All results below come from a machine-learned surrogate that estimates what the named method would give; none is a calculation or measurement. Some random noise has been added.

Within the ML-estimated HSE06 approximation, the pair binding energy for F substituting for O in the first coordination shell of substitutional Sc on the Zr site in Hf0.5Zr0.5O2 in hafnia's polar orthorhombic form, with Hf and Zr in alternate (001) planes (remark: all defects neutral) takes the value 5.0 eV.
For the Y_Be substitutional defect next to the O vacancy in wurtzite BeO, the ML-estimated HSE06 pair stabilization energy (energy saved by combining two neutral defects into a neutral complex) is 0.9 eV.
Turning to a single Ru atom replacing B directly beside the Cu interstitial in zinc-blende BAs (remark: all defects neutral), the ML-estimated HSE06 defect-defect binding energy amounts to about 1.2 eV.
With ML-estimated HSE06, the defect-pair binding energy (all species neutral, positive for attraction) for the 1NN complex of the N-on-Se substitution with Be substituting for W in monolayer WSe2 is 0.99 eV.
Checked the ML-estimated HSE06 binding energy (cost of moving the two defects far apart, all species neutral) for a single Ta interstitial with Ni on the Al sublattice as its nearest neighbour in AlN (P63mc) and got about 5.7 eV.
ML-estimated HSE06 defect-defect binding energy for InP containing interstitial Cu and an interstitial vanadium atom as nearest neighbours (remark: all defects neutral): about 0.70 eV.
The ML-estimated HSE06 result for the neutral complex binding energy of the Na adatom adjacent to an adsorbed Na atom in monolayer MoS2 is about 1.6 eV.
For the nearest-neighbour pair of Cu occupying one Al site and La at a site normally held by Al in θ-Al2O3, the ML-estimated HSE06 neutral binding energy (referenced to the two isolated neutral defects, positive if pairing is favoured) is about 0.83 eV.
When the first-neighbour pair formed by Cl occupying one O site and one Ni atom in an interstitial position in GeO2 (P3121) is treated with ML-estimated HSE06, the pair binding strength (energy by which the neutral pair lies below its separate neutral constituents) is -0.44 eV.
Modelling the first-neighbour pair formed by Li occupying one Cd site and substitutional Co on the Cd site in CdTe with ML-estimated HSE06, one finds that the defect binding energy (pair and separate parts all uncharged, positive means bound) is 1.21 eV.
Property: complex binding energy (sum of the two neutral formation energies minus that of the neutral pair); system: the Fe_Zn substitutional defect as a nearest neighbour of one Ni atom in an interstitial position in zinc-blende ZnSe; ML-estimated HSE06 value: 1.9 eV.
The ML-estimated HSE06 functional places the binding energy (cost of moving the two defects far apart, all species neutral) for one vanadium atom in an interstitial position immediately neighbouring Br substituting for Te in ZnTe at 0.0 eV.
Turning to an extra W atom between lattice sites adjacent to Si at a site normally held by Sn in litharge-type SnO, the ML-estimated HSE06 defect binding energy (pair and separate parts all uncharged, positive means bound) amounts to -0.9 eV.
For the first-neighbour pair formed by the Ni_i defect and substitutional O on the C site in 3C-SiC, the binding energy (drop in energy from two distant neutral defects to one neutral pair) at the ML-estimated HSE06 level of theory is about 2.1 eV.
The defect binding energy (pair and separate parts all uncharged, positive means bound) that ML-estimated HSE06 assigns to the 1NN complex of one Sc atom in an interstitial position with Si at a site normally held by N in bulk hexagonal BN is 4.4 eV.
